Estimated by a model fitted to DFT

surrogate r2SCAN+rVV10 gives Ca$_3$VN$_3$(001) deposited on RuP$_2$(010) a work of separation of 1.85 J/m2.

surrogate r2SCAN+rVV10 predicts that PbTe(110) deposited on AgInSe$_2$(101) has a work of separation of 0.54 J/m2.

surrogate r2SCAN+rVV10 predicts that CuMnAs(100) deposited on RuO$_2$(110) has a work of separation of 2.73 J/m2.

surrogate r2SCAN+rVV10 predicts that P63/mmc Os(0001) on Pnma PdGe(011) has a work of separation of 3.12 J/m2.

surrogate r2SCAN+rVV10 gives Pd$_7$Se$_2$(001) deposited on YTaO$_4$(001) (remark: this method failed a lab check: work of separation) a work of separation of 0.81 J/m2.

surrogate r2SCAN+rVV10 predicts that V(100) deposited on ScAs(100) has a work of separation of 2.39 J/m2.

surrogate r2SCAN+rVV10 gives Tm(0001) deposited on TaSe$_3$(10$\bar{1}$) a work of separation of 2.94 J/m2.

surrogate r2SCAN+rVV10 gives Ca(111) on NiGe(011) (remark: this method has passed no lab check, and failed one on pairs that react) a work of separation of 2.41 J/m2.

surrogate r2SCAN+rVV10 predicts that P63/mmc Ti2GaC(0001) on I4/mcm Zr2Ni(101) has a work of separation of 3.7 J/m2.

surrogate r2SCAN+rVV10 predicts that Ir(110) deposited on TiAl(110) has a work of separation of 5.77 J/m2.

surrogate r2SCAN+rVV10 predicts that the tetragonal MgF2(101)/hexagonal BaNiO3(10-10) interface has a work of separation of 0.65 J/m2.

surrogate r2SCAN+rVV10 predicts that SiTe$_2$(10$\bar{1}$0) deposited on MgI$_2$(01$\bar{1}$1) (remark: this method failed a lab check: work of separation) has a work of separation of 0.16 J/m2.

surrogate r2SCAN+rVV10 predicts that VB(010) deposited on Cr$_5$B$_3$(112) has a work of separation of 5.28 J/m2.

surrogate r2SCAN+rVV10 predicts that NbRh$_3$(111) deposited on AlAsO$_4$(0001) (remark: this method failed a lab check: work of separation) has a work of separation of 1.95 J/m2.

surrogate r2SCAN+rVV10 predicts that Ni$_2$Ge(100) deposited on K$_3$OI(100) (remark: this method failed a lab check: work of separation) has a work of separation of 1.58 J/m2.

surrogate r2SCAN+rVV10 gives CuPd(110) on LaPO$_4$(001) (remark: this method failed a lab check: a work of adhesion's change between two substrates) a work of separation of 0.89 J/m2.

surrogate r2SCAN+rVV10 gives Pb(111) deposited on Pd$_7$Se$_4$(110) a work of separation of 1.86 J/m2.

surrogate r2SCAN+rVV10 predicts that Nb$_3$Al$_2$C(110) deposited on NbSe$_3$(001) has a work of separation of 2.18 J/m2.

surrogate r2SCAN+rVV10 gives Pm-3m ScRh3(111) on R-3m TlBiTe2(0001) (remark: this method failed a lab check: work of separation) a work of separation of 1.05 J/m2.

surrogate r2SCAN+rVV10 predicts that Pnnm CrB4(101) on Fm-3m TbN(100) (remark: this method failed a lab check: work of separation) has a work of separation of 1.97 J/m2.

surrogate r2SCAN+rVV10 predicts that Pn-3m SiC2N4(100) on F-43m ScAuSn(100) has a work of separation of 1.94 J/m2.

surrogate r2SCAN+rVV10 gives AgMg(110) on Si-ended Mo3Si(110) (A15 structure) (remark: this method has passed no lab check, and failed one on pairs that react) a work of separation of 2.12 J/m2.

surrogate r2SCAN+rVV10 predicts that Hf$_2$N$_2$S(0001) deposited on Ba$_2$ZnN$_2$(101) has a work of separation of 0.64 J/m2.

surrogate r2SCAN+rVV10 predicts that HoMg(100) deposited on Ir$_2$Si(001) has a work of separation of 4.11 J/m2.

surrogate r2SCAN+rVV10 predicts that NiMnSb(111) deposited on NiAl(110) has a work of separation of 2.89 J/m2.

surrogate r2SCAN+rVV10 predicts that Ti$_2$InN(0001) deposited on MnPd(110) has a work of separation of 4.1 J/m2.

surrogate r2SCAN+rVV10 gives Fm-3m Co2MnGa(100) on P63/mmc TlInS2(0001) (remark: this method failed a lab check: work of separation) a work of separation of 0.91 J/m2.

surrogate r2SCAN+rVV10 predicts that Sb$_2$TeSe$_2$(0001) deposited on 4H SiC(0001)B has a work of separation of 0.67 J/m2.

surrogate r2SCAN+rVV10 predicts that Zn(0001) deposited on TiC(100) has a work of separation of 1.87 J/m2.

surrogate r2SCAN+rVV10 gives P63/mmc Ta2AlC(0001) on 4H SiC(0001)A (remark: this method failed a lab check: work of separation) a work of separation of 5.38 J/m2.

surrogate r2SCAN+rVV10 gives P213 PdGa(100) on P-3m1 PdTe2(0001) a work of separation of 1.24 J/m2.

surrogate r2SCAN+rVV10 gives Nb$_3$B$_4$(101) deposited on ε-GaSe(0001) (remark: this method failed a lab check: work of separation) a work of separation of 1.03 J/m2.